Estimates, from a fitted model

# ML-estimated band gap [electron-volts]; ML-estimated Debye temperature [K]
Cs4Rb3Ca5H17 | 4.69 256
orthorhombic La0.75Tm0.25Zr2F11 (Ibam, no. 72) | 8.52 359
I41/a SrMo0.9W0.1O4 | 4.39 349
Ga2Bi3Pb3Br3O9 | 2.75 207
CrNb0.95Ti0.05O4 | 2.40 603
C2/c Cd3Ag2Se4 | 1.20 169
Zn0.97Cd0.03Te | 2.24 223
CsPb2F5 | 5.23 171